ML-r2SCAN predicts that a dilute solid solution of germanium in hexagonal tin (space group P6/mmm) has a dissolution energy from the elemental solute of 0.45 eV. ML-r2SCAN gives Al16Sb2As7P7 (space group Pca21) an average LTC at 300 K excluding isotope scattering, from r2SCAN Boltzmann transport calculations of 34 W m-1 K-1. ML-HSE06 predicts that monoclinic PtGdO2N (space group C2/m) has an estimated energy band gap of 2.42 eV. ML-HSE06 gives orthorhombic TaRu2O5N (space group Pca21) an estimated energy band gap of 1.27 eV. ML-r2SCAN gives orthorhombic PtZnCuO4 (space group Imma) (T/K = 300) a monoisotopic lattice thermal conductivity of 28.7 W m-1 K-1. ML-r2SCAN gives tetragonal MgSr2O2Cl2 (space group I4/mmm) an electron effective mass m* of 0.46 m_e. ML-r2SCAN+rVV10 predicts that I4/mmm Rb2HgO2(001) on Fddd TiSi2(111) (remark: this method failed a lab check) has a work of separation of 0.33 J/m2. an ML model of a dielectric-dependent hybrid with spin–orbit coupling gives Ba0.5Pb0.5HfO3/La0.5Bi0.5InO3 on PrScO3(001) (remark: this method failed a lab check) a valence band lineup (first layer measured from the second layer) of -0.22 eV.